These calculated values have been blurred a little, so none is exact

- baddeleyite-type HfO2, Ca–N complex (Ca_{Hf}–N_{O}): approximate HSE06 (remark: the host may rearrange around Ca_Hf(0); the host may rearrange around N_O(+3)) binding energy ((Ca_{Hf}-N_{O})^{3+} formed from Ca_{Hf}^{0} + N_{O}^{3+}, > 0 is attractive) 2.66 eV